# Neural-network predictions for real and hypothetical materials

* PrSb₂Te₉As₆ (space group C2/m): ML-DFT-HSE06 (remark: 4f levels left out) predicted VBM–CBM gap 0.00 eV
* Ag₂TcBr₆ (space group R3̄): ML-DFT-HSE06 predicted VBM–CBM gap 2.09 eV
* CsRbS2O2F10 (space group P1): ML-DFT-HSE06 predicted VBM–CBM gap 7.66 eV
* Be₈InB₂HN₂O₁₀ (space group Pc): ML-DFT-HSE06 predicted VBM–CBM gap 5.15 eV
* Pb(O2)2 (space group C2/c): ML-DFT-HSE06 predicted VBM–CBM gap 1.61 eV
* Zr₆Tl₃Ni₂AgF₃₃ (space group Cmc2₁): ML-DFT-HSE06 predicted VBM–CBM gap 2.10 eV
* Y₃PuCo₂O₁₀ (space group Pnma): ML-DFT-HSE06 predicted VBM–CBM gap 1.99 eV
* MgCS2O (space group Pm): ML-DFT-HSE06 predicted VBM–CBM gap 3.43 eV
* Zr6SnSi2 (space group Pnnm): ML-DFT-HSE06 predicted VBM–CBM gap 0.00 eV
* Cs₃GeF₇ (space group P4/mbm): ML-DFT-HSE06 predicted VBM–CBM gap 6.67 eV
* ScGa2S3 (space group Pnnm): ML-DFT-HSE06 predicted VBM–CBM gap 1.62 eV
* AgGe2SbTe4 (space group R3m): ML-GW (G₀W₀@r2SCAN) predicted VBM–CBM gap 0.54 eV
* LaTiSbS₆ (space group P1̄): ML-DFT-HSE06 predicted VBM–CBM gap 1.52 eV
* Cs₃Bi₄AgF₁₂ (space group P2/m): ML-PBE0 predicted VBM–CBM gap 2.46 eV
* Ca₄SiN₄ (space group P2₁/c): ML-GW (G₀W₀@r2SCAN) predicted VBM–CBM gap 2.77 eV
* LaHfGa₂Pd₂Au₂ (space group Pbam): ML-DFT-HSE06 predicted VBM–CBM gap 0.00 eV
* AlOF (space group P21/c): ML-GW (G₀W₀@r2SCAN) predicted VBM–CBM gap 9.33 eV
* AlTa(PO4)2(SeO4) (space group Cc): ML-DFT-HSE06 predicted VBM–CBM gap 4.82 eV
* Pr4OsSi5O18 (space group P1): ML-DFT-HSE06 (remark: 4f levels left out) predicted VBM–CBM gap 2.54 eV
* LaMg₃As₃ (space group Pnma): ML-HSEsol predicted VBM–CBM gap 1.06 eV
* CuAu5Se3 (space group P1): ML-DFT-HSE06 predicted VBM–CBM gap 0.00 eV
* Cs2Rb3TlBr6 (space group C2/m): ML-DFT-HSE06 predicted VBM–CBM gap 4.80 eV
* In₇FeBAu₂₁Se₃₁ (space group P4̄3m): ML-HSE06 with spin-orbit coupling predicted VBM–CBM gap 0.00 eV
* KLiNd₂Mo₄O₁₆ (space group C2/c): ML-GW (G₀W₀@r2SCAN) (remark: 4f levels left out) predicted VBM–CBM gap 5.59 eV